Estimates for ideal, clean interfaces

{"compound": "C-ended WC(0001) covered by Ti(0001)", "method": "estimated r2SCAN+rVV10", "remark": "this method has passed no lab check, and failed one on pairs that react", "work of interfacial separation per unit area [J m⁻²]": 10.04}